Properties predicted by machine learning for known or invented materials:

Within an ML model of the study of adsorption in HSE06+D4 (starting from r2SCAN's structures), the (113) facet of Mn<sub>3</sub>Ni<sub>8</sub> (C2/m) is found to have an adsorption energy of F by HSE06+D4 of -0.92 eV. The (11-20) facet of InPd<sub>4</sub> (R-3m) was studied in ML-RPBE, where its adsorption energy of N by RPBE equals 0.90 eV. Within ML-RPBE, the (100) surface of PtNi2Si2 (I4/mmm) is found to have an adsorption energy of CO by RPBE of -1.02 eV. Within ML-r2SCAN meta-GGA, the (210) facet of MgZn<sub>2</sub>Pb (Fm-3m) is found to have an adsorption energy of H by r2SCAN of 0.07 eV. Within ML-RPBE, the (010) facet of Pd<sub>2</sub>Zn<sub>3</sub>Al (C2/c) is found to have an adsorption energy of OH by RPBE of -0.58 eV. The (112) facet of NiRu<sub>4</sub>Ga<sub>5</sub> (P4/mmm) was studied in ML-RPBE, where its adsorption energy of O by RPBE equals 0.28 eV. Within ML-RPBE, the (001) facet of InBi (P4/nmm) is found to have an adsorption energy of HCOO by RPBE of 0.03 eV. Within an ML model of the study of adsorption in HSE06 (starting from r2SCAN+rVV10's structures), the (11-1) facet of Zr<sub>2</sub>TaN<sub>2</sub> (C2/c) is found to have an adsorption energy of O by HSE06 of -2.87 eV. Within an ML model of the study of adsorption in HSE06+D4 (starting from r2SCAN+rVV10's structures), the (001) facet of Hf<sub>4</sub>CN<sub>2</sub> (C2/m) is found to have an adsorption energy of O by HSE06+D4 of -3.52 eV. Within ML-RPBE, the (10-12) facet of Zr<sub>5</sub>BIn<sub>3</sub> (P6<sub>3</sub>/mcm) is found to have an adsorption energy of CH3 by RPBE of -0.15 eV. Within ML-RPBE, the (111) surface of TiRuSb2 (P4/mmm) is found to have an adsorption energy of N by RPBE of -0.32 eV. The (112) facet of CdMgTe<sub>2</sub> (P-4m2) was studied in an ML model of the study of adsorption in HSE06 (starting from r2SCAN+rVV10's structures), where its adsorption energy of CO by HSE06 equals -0.38 eV. The (110) facet of Pd<sub>2</sub>AgBi (P4/mmm) was studied in an ML model of the study of adsorption in HSE06 (starting from r2SCAN's structures), where its adsorption energy of H by HSE06 equals -0.29 eV. The (10-11) facet of Hf<sub>4</sub>N<sub>3</sub> (R3m) was studied in an ML model of the study of adsorption in HSE06+D4 (starting from r2SCAN's structures), where its adsorption energy of H2O by HSE06+D4 equals -1.54 eV. The (110) facet of alpha-LaB<sub>3</sub>O<sub>6</sub> was studied in ML-r2SCAN meta-GGA, where its adsorption energy of H by r2SCAN equals 1.82 eV. The (010) facet of Ni<sub>2</sub>SP (Pbca) was studied in an ML model of the study of adsorption in HSE06+D4 (starting from r2SCAN's structures), where its adsorption energy of H by HSE06+D4 equals -0.38 eV.